Ti2CrSr3O9 [C2/m] by ML-r2SCAN+U => volume 11.6 Å³ per atom
CuRh4Ni3 [R-3m] by ML-r2SCAN meta-GGA => volume 12.4 Å³ per atom